ML estimates for possibly hypothetical materials.

compound	space group	functional	reflectance trough wavelength [nm]
NaGa<sub>4</sub>PbSb<sub>3</sub>	P-43m	ML-r2SCAN+rVV10	512
BaPd<sub>2</sub>IrP	I4mm	ML-DFT-r2SCAN	536
CaCuBi	P6<sub>3</sub>/mmc	ML-r2SCAN+rVV10	402
YPt<sub>8</sub>Cu<sub>4</sub>	I4/mmm	ML-DFT-r2SCAN	511
CaBaPt2Zn2	P-3m1	ML-DFT-r2SCAN	465
SrNiPu<sub>2</sub>N<sub>4</sub>	P2/c	ML-DFT-r2SCAN	519
AuAl<sub>3</sub>	Pmm2	ML-DFT-r2SCAN	627
Ti<sub>6</sub>CN	P-31c	ML-DFT-r2SCAN	489
Zr3PtIn2	Cmmm	ML-DFT-r2SCAN	487
BaAu<sub>2</sub>N<sub>2</sub>Ru	P-3m1	ML-DFT-r2SCAN	486
MnV<sub>2</sub>In<sub>3</sub>PtRh<sub>3</sub>	I-4m2	ML-DFT-r2SCAN	540
Mg3Rh2PdSb3	P-62m	ML-DFT-r2SCAN	508
SrZrRuSi<sub>2</sub>	I-4m2	ML-DFT-r2SCAN	548
ZrNb<sub>2</sub>S<sub>6</sub>	P6<sub>3</sub>/mcm	ML-DFT-r2SCAN	453
Mg<sub>4</sub>Zn<sub>2</sub>Ir<sub>5</sub>	P2/m	ML-DFT-r2SCAN	526
TiC<sub>2</sub>Ru	Immm	ML-DFT-r2SCAN	537
Sr<sub>3</sub>Zn<sub>4</sub>Ga<sub>2</sub>	C2/m	ML-DFT-r2SCAN	414
Ni<sub>9</sub>Rh<sub>2</sub>Cu	P4/mmm	ML-DFT-r2SCAN	539
Zr4CuC2	R-3m	ML-DFT-r2SCAN	520
NiRh<sub>2</sub>Ag	P4/mmm	ML-DFT-r2SCAN	452
SrCo<sub>2</sub>Sn<sub>9</sub>	P6/mmm	ML-DFT-r2SCAN	476
La<sub>2</sub>ReO<sub>2</sub>	I4/mmm	ML-DFT-r2SCAN	516
ScHf<sub>2</sub>NaN	P4/mmm	ML-DFT-r2SCAN	523
BaCaZn<sub>2</sub>Sn<sub>2</sub>Ge<sub>4</sub>	Immm	ML-DFT-r2SCAN	554